Estimates for ideal, clean interfaces

Compound; Method; Remark; Result
P41212 TeO2(101) on Fm-3m BaSe(100); ML-r2SCAN+rVV10; -; work of separation per unit area 0.7 J/m²
P4/mbm Ta3B2(110) on F-43m BeSe(110); ML-r2SCAN+rVV10; this method failed a lab check: work of separation; work of separation per unit area 1.94 J/m²
body-centered cubic V (100)/orthorhombic Ag3Sn (100) stack; ML-r2SCAN+rVV10; -; work of separation per unit area 2.92 J/m²
cubic ZnSe (100)/trigonal CaMg2Bi2 (0001) stack; ML-r2SCAN+rVV10; -; work of separation per unit area 0.86 J/m²
orthorhombic As2O5 (100)/hexagonal WSe2 (0001) stack; ML-r2SCAN+rVV10; -; work of separation per unit area 0.51 J/m²
A15 Cr3Si (110)/cubic Cu3Au (100) stack; ML-r2SCAN+rVV10; -; work of separation per unit area 4.19 J/m²
Os (0001)/HfO2 (110) (polar orthorhombic hafnia structure); ML-r2SCAN+rVV10; this method failed a lab check: a work of adhesion's change between two substrates; interface separation energy 1.93 J/m²
cubic PbF2 (110)/orthorhombic SrSnO3 (001) stack; ML-r2SCAN+rVV10; -; work of separation per unit area 0.97 J/m²
orthorhombic SiSe2 (100)/orthorhombic SrZnO2 (001) stack; ML-r2SCAN+rVV10; -; work of separation per unit area 0.26 J/m²
chalcopyrite CaGeN2 (001)/tetragonal Sr3Ti2O7 (001) stack; ML-r2SCAN+rVV10; -; work of separation per unit area 1.78 J/m²
trigonal SrMg2As2 (10-11)/matlockite-type BaHCl (101) stack; ML-r2SCAN+rVV10; -; work of separation per unit area 0.72 J/m²
B1 NdTe (100)/monoclinic TiO (20-1) stack; ML-r2SCAN+rVV10; -; work of separation per unit area 1.29 J/m²
tetragonal AgTcO4 (112)/cubic Lu2Ti2O7 (100) stack; ML-r2SCAN+rVV10; -; work of separation per unit area 0.8 J/m²
trigonal Sc2C (0001)/tetragonal Ba2SnO4 (001) stack; ML-r2SCAN+rVV10; this method failed a lab check: work of separation; work of separation per unit area 1.32 J/m²
Pm-3m PaIr3(100) on Fm-3m LuS(100); ML-r2SCAN+rVV10; -; work of separation per unit area 3.16 J/m²
cubic Li2S (110)/orthorhombic V2MoO8 (010) stack; ML-r2SCAN+rVV10; -; work of separation per unit area 1.17 J/m²
tetragonal BaZrN2 (001)/tetragonal Ba3SiO5 (112) stack; ML-r2SCAN+rVV10; -; work of separation per unit area 0.82 J/m²
TiAl3-type NbGa3 (001)/cubic Ir (111) stack; ML-r2SCAN+rVV10; -; work of separation per unit area 4.75 J/m²
cubic YH2 (111)/hexagonal ScB2 (0001) stack; ML-r2SCAN+rVV10; -; work of separation per unit area 3.41 J/m²
tetragonal SrGa4 (101)/tetragonal SrS2 (112) stack; ML-r2SCAN+rVV10; this method failed a lab check: work of separation; work of separation per unit area 1.4 J/m²
I41md NbP(101) on R-3m PtTe(0001); ML-r2SCAN+rVV10; -; work of separation per unit area 1.14 J/m²
Fm-3m ErAs(100) on P4/nmm CaHBr(001); ML-r2SCAN+rVV10; this method failed a lab check: work of separation; work of separation per unit area 0.31 J/m²
P63/mmc Dy(0001) on I4/mmm Li2CN2(101); ML-r2SCAN+rVV10; this method failed a lab check: work of separation; work of separation per unit area 0.84 J/m²
Rh(001) on AlPO4(10−12) (berlinite structure); ML-r2SCAN+rVV10; this method failed a lab check: a work of adhesion's change between two substrates; interface separation energy 0.98 J/m²
hexagonal Nb3Te4 (10-10)/orthorhombic ZrSi (010) stack; ML-r2SCAN+rVV10; -; work of separation per unit area 1.43 J/m²
tetragonal Sn (101)/Mn5Si3-type Ti5Si3 (10-11) stack; ML-r2SCAN+rVV10; -; work of separation per unit area 2.57 J/m²
body-centered cubic Na (111)/tetragonal TaP (101) stack; ML-r2SCAN+rVV10; -; work of separation per unit area 1.73 J/m²
monoclinic Ni3Sn4 (100)/hexagonal GaN (11-20) stack; ML-r2SCAN+rVV10; this method failed a lab check: work of separation; work of separation per unit area 1.86 J/m²
Fm-3m ThP(100) on Fd-3m LiGa(110); ML-r2SCAN+rVV10; -; work of separation per unit area 1.18 J/m²
Fm-3m YH2(111) on P-6m2 WN(0001); ML-r2SCAN+rVV10; -; work of separation per unit area 4.4 J/m²
rhombohedral PtTe (0001)/full-Heusler Co2FeAl (100) stack; ML-r2SCAN+rVV10; -; work of separation per unit area 2.21 J/m²
TaN (10-10) [P-6m2]/orthorhombic Sr2Nb2O7 (010) stack; ML-r2SCAN+rVV10; this method failed a lab check: work of separation; work of separation per unit area 0.88 J/m²